ML-r2SCAN gives CaZn3As3 in #186 a reflectance (450 nm) of 35.3 %.
ML-r2SCAN gives La3Co4Zn7 in #12 a reflectance (450 nm) of 58.2 %.
ML-r2SCAN predicts that SrMo2Sb in #166 has a reflectance (450 nm) of 50.0 %.
ML-r2SCAN gives Sb2Zn3 in P-3m1 a reflectance (450 nm) of 54.8 %.
ML-r2SCAN gives Rh2Sn2I in I4/mmm a reflectance (450 nm) of 43.3 %.
ML-r2SCAN predicts that Ca3Au4Ga4 in #71 has a reflectance (450 nm) of 54.7 %.
ML-r2SCAN predicts that Y4In4GaSn4 in #194 has a reflectance (450 nm) of 60.7 %.
ML-r2SCAN predicts that Sc12Ti3AlCo2Ni4Ir2 in P1 has a reflectance (450 nm) of 47.2 %.
ML-r2SCAN+rVV10 gives Y4SnSSe2 in #10 a reflectance (450 nm) of 32.0 %.
ML-r2SCAN predicts that PrMgIn in Pc has a reflectance (450 nm) of 55.2 %.
ML-r2SCAN gives Sr5CuAu2 in #140 a reflectance (450 nm) of 59.3 %.
ML-r2SCAN+rVV10 gives Sr2SeBiP in Pmc21 a reflectance (450 nm) of 31.4 %.